Estimated by a model fitted to DFT

compound & method & work of separation per unit area [J m-2] \\
\hline
Fd-3m YNi2(110) on P63/mmc Ti2GaN(0001) & ML-r2SCAN+rVV10 & 4.4 \\
P63/m Nb3S4(10-10) on P63/mmc La(0001) & ML-r2SCAN+rVV10 & 2.2 \\
film of Heusler Co$_2$MnSn(100) on cubic HoTl(100) & ML-r2SCAN+rVV10 & 3.8 \\
Fd-3m SrPd2(111) on Fd-3m LaPt2(111) & ML-r2SCAN+rVV10 & 3 \\
P42/mmc PtS(101) on I222 Ag2BaSnS4(001) & ML-r2SCAN+rVV10 & 0.9 \\
film of cubic Nb$_3$Al$_2$C(100) on tetragonal Fe$_2$B(001) & ML-r2SCAN+rVV10 & 4.2 \\
film of cubic C(100) on cubic MgSe(100) & ML-r2SCAN+rVV10 & 1.3 \\
film of rock-salt PaN(100) on hexagonal Hf$_2$S(0001) & ML-r2SCAN+rVV10 & 2.7 \\